ML-DFT (r2SCAN) predicts that an orthorhombic TiVZr(100) slab (Imma) has a surface energy γ of 1.9 J m⁻².
ML-r2SCAN+rVV10 predicts that amorphous Al56Ge44 oxide (remark: a learned potential made the glass) has a Young modulus of 113 GPa.
ML-DFT (r2SCAN) predicts that amorphous 51.4La2O3–39Al2O3–9.5SiO2 (mol%) (remark: a learned potential made the glass) has a static dielectric constant ε0 of 18.
ML-hybrid DFT (HSE06) predicts that orthorhombic Fr2PdTe2 (Immm) has a predicted bandgap energy of 1.3 eV.